Approximate values: calculated results with some random noise added.

The approximate r²SCAN with HSE06 band edges value of the hole barrier for an AuCu₃/AlGaN₂(000-1) Schottky contact (remark: this method failed its lab check) is about 1.45 eV.
Question: For Bi2Se3 on antimonene (remark: unreliable, as it has next to no gap; this method failed a lab check: barrier for holes), what is the hole barrier from the lower sheet into the upper in approximate r²SCAN+rVV10 with HSE06 band edges? Answer: about 1.24 eV.
In approximate HSE06, the binding energy (positive if they attract) (La_Al(+2) + H_i(+1) → La_Al–H_i(+3)) associated with the hydrogen–lanthanum complex (Hᵢ–La(Al)) in α-Al₂O₃ (remark: the host may rearrange around La_Al–H_i(+3)) is about -0.60 eV.
The table lists the approximate PBE0 transition level above valence band (+1/-2) for the vacancy–vacancy complex (V(Si)–V(O)) in ZrSiO₄ (I4₁/amd) (remark: the host may rearrange around v_O–v_Si(+1); v_O–v_Si can rearrange into a lower defect) as about 3.4 eV.
